| crystal | theory | remark | electron barrier from the first layer into the second [eV] |
|---|---|---|---|
| junction between Sr<sub>0.5</sub>Pb<sub>0.5</sub>Ti<sub>0.75</sub>Ge<sub>0.25</sub>O<sub>3</sub> and calcium zirconate on Na<sub>0.5</sub>Ag<sub>0.5</sub>NbO<sub>3</sub>(001) | an ML model of a dielectric-dependent hybrid with spin–orbit coupling | this method failed a lab check | 2.11 |